- BaGe<sub>2</sub>Zn<sub>4</sub> (P4<sub>2</sub>/mnm): ML-r2SCAN estimated band gap 0.0 eV
- Ti<sub>10</sub>Mn<sub>2</sub>In<sub>7</sub>Ir<sub>2</sub> (P4/mbm): ML-r2SCAN estimated band gap 0.0 eV
- ZnFeSi<sub>2</sub>O<sub>6</sub> (C2/c): ML-r2SCAN+U estimated band gap 2.5 eV
- La<sub>2</sub>Ir<sub>4</sub>GaSi<sub>3</sub> (Pmmm): ML-r2SCAN estimated band gap 0.0 eV